Machine-learning estimates, not calculations

According to surrogate HSE06, substitutional Sc on the C sublattice next to Si substituting for C in 3C-SiC has a pair binding energy (Sc_C(-1) + Si_C(0) → Sc_C–Si_C(-1)) of 0 eV.
At the ML-predicted r2SCAN level, interstitial calcium diffusion in InGaZnO4 (P2/m) (ordered crystalline, charge +2) shows a kinetic barrier to long-range diffusion of 1.16 eV.